Estimates, from a fitted model

Likewise, DyNiO4 possesses an ML-estimated enthalpy of formation ΔH_f of -1.94 eV/atom.

Meanwhile, the ML-estimated formation enthalpy of SiPbF6 is -3.03 eV atom⁻¹.

Assume the ML-estimated lattice parameter of I4/mmm VAl2.9Ga0.1 is 3.75 angstroms.

entry: Hg5Pd6 | ML-estimated modulus of compression | 150 GPa

The room-temperature ML-estimated lattice constant c of LaAl3B4O12 [R32] comes to 8.96 Å.

The room-temperature ML-estimated elastic constant C33 for Ba0.81K0.19O2 is approximately 104 GPa.

Summary
Ir0.1Ru0.9
ML-estimated bulk modulus: 344 gigapascals

Actually the ML-estimated bandgap of Nd0.7Eu0.3AsO4 is 3.5 electron volts.

In Mg5V2Pb3O16, ML-estimated atomic volume is 12.8 Å³.

The ML-estimated stiffness coefficient C11 of antimony pentafluoride is close to 33.0 GPa.

Eu2S3 (RT): ML-estimated enthalpy of formation ΔH_f = -2.2 eV/atom

The ML-estimated band gap exhibited by MnBi0.2Sb1.8Se4 is 0.41 electronvolts.